SrPuBr4 (C2/c) by ML-r2SCAN+rVV10 => electron effective mass 2.05 m_e
P2O2S (C2/m) by ML-r²SCAN => electron effective mass 0.78 m_e
RbTmTe2 (R-3m) by ML-r2SCAN+rVV10 => electron effective mass 0.46 m_e
Hf3SnO8 (P2/c) by ML-r²SCAN => electron effective mass 0.80 m_e
Ho4Si3S12 (P-3m1) by ML-r²SCAN => electron effective mass 1.19 m_e
HgTeCl (C2/m) by ML-r2SCAN+rVV10 => electron effective mass 0.32 m_e
RbPrF4 (Pnma) by ML-r2SCAN+rVV10 => electron effective mass 0.97 m_e
Ca6MnHgGeO22 (Pnma) by ML-r2SCAN+U => electron effective mass 11.7 m_e